AlInAs<sub>2</sub>(100) [zincblende (110)]/LaYO<sub>3</sub>(001) heterointerface | ML-r2SCAN+rVV10 with HSE06 band edges | hole barrier from AlInAs<sub>2</sub> into LaYO<sub>3</sub>: 2.55 eV
InGaAs<sub>2</sub>(112) [zincblende (110)]/Sb<sub>2</sub>Te<sub>3</sub>(0001) heterointerface | ML-r2SCAN+rVV10 with HSE06 band edges | hole barrier from InGaAs<sub>2</sub> into Sb<sub>2</sub>Te<sub>3</sub>: 0.05 eV
SrCO<sub>3</sub>(101)/CdCN<sub>2</sub>(01-12) heterointerface | ML-r2SCAN+rVV10 with HSE06 band edges | hole barrier from SrCO<sub>3</sub> into CdCN<sub>2</sub>: -1.66 eV
InGaP<sub>2</sub>(100) [zincblende (110)]/RbLuS<sub>2</sub>(10-14) heterointerface | ML-r2SCAN+rVV10 with HSE06 band edges | hole barrier from InGaP<sub>2</sub> into RbLuS<sub>2</sub>: 1.01 eV
Ge<sub>3</sub>N<sub>4</sub>(10-10)/YOF(01-12) heterointerface, fit 2 | ML-r2SCAN+rVV10 with HSE06 band edges | hole barrier from Ge<sub>3</sub>N<sub>4</sub> into YOF: 1.84 eV
Fm-3m NaF(100) on Cc Cu2SnS3(010) | ML-r2SCAN+rVV10 with HSE06 band edges | hole barrier from NaF into Cu<sub>2</sub>SnS<sub>3</sub>: -4.31 eV
ScPdSb(110)/HfGeTe<sub>4</sub>(010) heterointerface | ML-r2SCAN+rVV10 with HSE06 band edges | hole barrier from ScPdSb into HfGeTe<sub>4</sub>: 0.48 eV
MoSe<sub>2</sub>(0001)/AuBr(001) heterointerface | ML-r2SCAN+rVV10 with HSE06 band edges | hole barrier from MoSe<sub>2</sub> into AuBr: 0.49 eV
Fd-3m ZnGa2O4(110) on P-4m2 HgCdTe2(100) [zincblende (110)] | ML-r2SCAN+rVV10 with HSE06 band edges | hole barrier from ZnGa<sub>2</sub>O<sub>4</sub> into HgCdTe<sub>2</sub>: -2.82 eV
SiO<sub>2</sub>(100) (P4<sub>1</sub>2<sub>1</sub>2)/hexagonal MoTe<sub>2</sub>(0001) heterointerface, fit 2 | ML-r2SCAN+rVV10 with HSE06 band edges | hole barrier from SiO<sub>2</sub> into MoTe<sub>2</sub>: -3.42 eV
Xe(110)/KBr(100) heterointerface | ML-r2SCAN+rVV10 with HSE06 band edges | hole barrier from Xe into KBr: -1.45 eV
XeIF<sub>7</sub>(001)/SrTiO<sub>3</sub>(100) heterointerface | ML-r2SCAN+rVV10 with HSE06 band edges | hole barrier from XeIF<sub>7</sub> into SrTiO<sub>3</sub>: -2.96 eV
hexagonal BN(0001)/AlGa<sub>3</sub>N<sub>4</sub>(010) [wurtzite (11-20)] heterointerface | ML-r2SCAN+rVV10 with HSE06 band edges | hole barrier from BN into AlGa<sub>3</sub>N<sub>4</sub>: -0.24 eV
ferroelectric orthorhombic HfO<sub>2</sub>(110)/BaSe<sub>3</sub>(101) heterointerface | ML-r2SCAN+rVV10 with HSE06 band edges | hole barrier from HfO<sub>2</sub> into BaSe<sub>3</sub>: -2.25 eV
BaMg<sub>2</sub>Sb<sub>2</sub>(0001)/tetragonal ScSe(100) heterointerface | ML-r2SCAN+rVV10 with HSE06 band edges | hole barrier from BaMg<sub>2</sub>Sb<sub>2</sub> into ScSe: 0.11 eV
P63mc GaN(11-20) on P63/mmc YCuO2(11-20) | ML-r2SCAN+rVV10 with HSE06 band edges | hole barrier from GaN into YCuO<sub>2</sub>: -0.18 eV